Formula; Space group; System; Theory; Remark; Result
Sr3Al4Ga2Ni4Ru2; Cmcm; -; ML-DFT (r2SCAN); -; shear modulus μ 40.8 GPa
Sc(0001)/LaOBr(001); -; -; ML-r2SCAN+rVV10; this method failed a lab check; work of separation 0.67 J m-2
UAg2K2S4; C2/m; -; ML-hybrid DFT (HSE06); -; predicted bandgap energy 2.15 eV
CuSc8Si2PN3; Pmc21; -; ML-DFT (r2SCAN); -; shear modulus μ 77 GPa
junction between β-(Al0.375Ga0.625)2O3 and β-AlIn0.5Ga0.5O3, pseudomorphic on β-Ga2O3(−201); -; -; an ML model of a dielectric-dependent hybrid+SOC; this method failed a lab check; CBM of β-AlIn0.5Ga0.5O3 relative to β-Al0.75Ga1.25O3 -0.28 eV
Si–amorphous Al0.7Dy0.3O1.5 interface; -; -; ML-r2SCAN with hybrid band edges; "a learned potential made the glass; this method failed a lab check; 4f levels left out"; conduction band discontinuity (Al0.7Dy0.3O1.5 relative to Si) 1.66 eV
sodium manganate(VII); Cmcm; -; ML-DFT (r2SCAN); without LO-TO splitting; highest-frequency Γ mode without LO–TO splitting 1038 cm-1
MgCu6O8; Fm-3m; (111) facet; ML-DFT (r2SCAN); -; ΔE_ads(OH) at the r²SCAN level 0.86 eV
GaN–amorphous Y0.7Si0.3O1.41N0.16 interface; -; -; ML-r2SCAN with hybrid band edges; "a learned potential made the glass; this method failed a lab check"; conduction band discontinuity (Y0.7Si0.3O1.41N0.16 relative to GaN) 2.05 eV
amorphous ZrO2 with a crystalline Ti3Mo overlayer, interfacial oxygen 2 nm⁻²; -; -; ML-DFT (r2SCAN); "a learned potential made the glass; this method failed a lab check"; Φ_m,eff 3.58 eV
amorphous HfSiO4 with a crystalline MoHf overlayer, interfacial oxygen 2 nm⁻²; -; -; ML-DFT (r2SCAN); a learned potential made the glass; unrelaxed work of adhesion 2.48 J m-2
W7B4C4; Immm; B/W site exchange, charge: 0; ML-DFT (r2SCAN); -; swap energy ΔE_swap for two nearby atoms 8.07 eV